C14H10FP (P2_1, monoclinic) was studied in ML-r²SCAN+rVV10, where its mean electron effective mass equals 5 m_e.

Within ML-r²SCAN, Cs2CeO3 (C2/m, monoclinic) is found to have a mean electron effective mass of 32 m_e.

Within ML-r²SCAN+U, Rb2UAs5F (Cm, monoclinic) is found to have a mean electron effective mass of 2.3 m_e.

Within ML-r²SCAN+U, Zn2CrV3O8 (R-3, rhombohedral) is found to have a mean electron effective mass of 10 m_e.

NiScGaO4 (Imma, orthorhombic) was studied in ML-r²SCAN+U, where its mean electron effective mass equals 0.4 m_e.

PbC4N6 (Pnma, orthorhombic) was studied in ML-r²SCAN, where its mean electron effective mass equals 1.4 m_e.

TiRuO3 (R3c, rhombohedral) was studied in ML-r²SCAN+U, where its mean electron effective mass equals 3 m_e.

B20H24Cl4N2O4Pd (P-1) was studied in ML-r²SCAN+rVV10, where its mean electron effective mass equals 16 m_e.

UOCl4 (Pna2_1, orthorhombic) was studied in ML-r²SCAN+rVV10, where its mean electron effective mass equals 45 m_e.

Within ML-r²SCAN+U, CuCoVF6 (P-31c, trigonal) is found to have a mean electron effective mass of 18 m_e.

Within ML-r²SCAN+rVV10, O10H4N2S6 (P-1, triclinic) is found to have a mean electron effective mass of 6 m_e.

C18H12Dy2O14 (C2, monoclinic) was studied in ML-r²SCAN+U, where its mean electron effective mass equals 6 m_e.

GaH18RuPb3C3O18 (P-1, triclinic) was studied in ML-r²SCAN+rVV10, where its mean electron effective mass equals 28 m_e.

Within ML-r²SCAN, BaCaLaBiO6 (P-1, triclinic) is found to have a mean electron effective mass of 0.8 m_e.

Within ML-r²SCAN, SrZnOSe (P1) is found to have a mean electron effective mass of 0.26 m_e.

Within ML-r²SCAN+rVV10, K4Al2Zn2Po4Os (Ibam, orthorhombic) is found to have a mean electron effective mass of 0.4 m_e.

Within ML-r²SCAN+U+rVV10, K2TiF6 (P-1) is found to have a mean electron effective mass of 35 m_e.

Within ML-r²SCAN, Sr3GeO5 (P4/ncc, tetragonal) is found to have a mean electron effective mass of 0.4 m_e.

Within ML-r²SCAN+U, MgCrF6 (R-3, rhombohedral) is found to have a mean electron effective mass of 16 m_e.

Ba2GdTaO6 (barium gadolinium tantalum oxide) (Fm-3m, cubic) was studied in ML-r²SCAN, where its mean electron effective mass equals 0.7 m_e.

BaAl5O7Cl3 (P3, trigonal) was studied in ML-r²SCAN, where its mean electron effective mass equals 0.4 m_e.

Within ML-r²SCAN+U, MgNiCoF6 (P-31c, trigonal) is found to have a mean electron effective mass of 35 m_e.

N7H7Br (P2_1, monoclinic) was studied in ML-r²SCAN+rVV10, where its mean electron effective mass equals 9 m_e.

RaAlSiH (P3m1) was studied in ML-r²SCAN, where its mean electron effective mass equals 0.4 m_e.